Estimates, from a fitted model

For each compound: ML-estimated energy gap [eV]; ML-estimated Debye temperature [kelvins]
ZnGeAg2Se4 (Pc, monoclinic) | 1.61 198
Na1.9Rb0.1PtCl4 | 2.07 183
PdSeBrCl | 1.42 157
MnNa3H10 | 3.57 413
Ta4.8Nb0.2S8 | 0.44 303
CrScMnO4 | 2.88 555
K0.92Ag0.08NbSe2O7 | 3.51 305
NaAgIn2GeTe0.6S5.4 | 2.33 207
Gd2CBr2 | 0.46 209
Cs0.3Ti0.7S3 | 1.44 231
Zr0.97Ti0.03O2 | 4.87 589
CuPS | 1.25 354
NaCrS0.62Se1.38 | 1.30 304
Nd2Si1.8Se0.2O7 | 5.59 465
Ag0.9Na0.1InTeSe | 1.12 156
Al1.6Ga0.4O3 (C2/m, monoclinic) | 6.76 797
BiFe2KSe5 | 0.60 162
Ge0.1Sn0.9Sb4Te7 | 0.34 169
Gd3WBr0.6O6Cl2.4 | 3.66 312
KVSe2 | 0.80 236
Ge0.57Sn0.43Bi2Te4 | 0.20 154
LiAlSiO3.94N0.06 | 7.69 646
MgCaEuAs2 | 1.05 286
Nd4Tb6Si6O27 | 6.07 443
Tl4SnI6 | 2.13 105
InCs6Sb3 | 0.85 110
As2Pb8O12.48S0.52 | 2.90 182
NdCe3Si2S3O7 | 2.83 387
Sr0.87Y0.13F2.06 | 10.23 385
BiSrSO | 1.33 209
Cs2TiBr5.33F0.67 | 1.64 124
Eu3ReO8 | 2.32 358